{"formula": "titanium niobium sulfide (TiNb3S6)", "sg": "P6322", "case": "neutral vacancy on the niobium sublattice, at the Nb-rich extreme", "xc": "ML-r²SCAN", "formation energy [eV]": 4.71}
{"formula": "GaFe2Ru2O10", "sg": "Pnma", "case": "neutral O vacancy, O-rich", "xc": "ML-r²SCAN", "formation energy [eV]": 1.45}
{"formula": "Cu2ZnSiS4", "sg": "Pmn21", "case": "neutral vacancy on the sulfur sublattice, at the S-rich extreme", "xc": "ML-HSE", "formation energy [eV]": 3.07}
{"formula": "lanthanum cobalt oxide (LaCoO2)", "sg": "P4/mmm", "case": "neutral vacancy on the oxygen sublattice, at the O-rich extreme", "xc": "ML-r²SCAN", "formation energy [eV]": 5.17}
{"formula": "BaSrZr2SeS5", "sg": "P21/m", "case": "neutral vacancy on the zirconium sublattice, at the Zr-rich extreme", "xc": "ML-r²SCAN", "formation energy [eV]": 7.08}
{"formula": "neodymium indium gallium nitride (NdIn6GaN8)", "sg": "P-1", "case": "neutral vacancy on the indium sublattice, at the In-rich extreme", "xc": "ML-r²SCAN", "formation energy [eV]": 4.72}
{"formula": "calcium copper mercury oxide (Ca15Cu2Hg3O20)", "sg": "P-1", "case": "neutral vacancy on the calcium sublattice, at the Ca-rich extreme", "xc": "ML-r²SCAN", "formation energy [eV]": 7.26}
{"formula": "Pt-Ga-Sn compound Pt4GaSn", "sg": "P4/mmm", "case": "neutral vacancy on the gallium sublattice, at the Ga-rich extreme", "xc": "ML-r²SCAN", "formation energy [eV]": 2.61}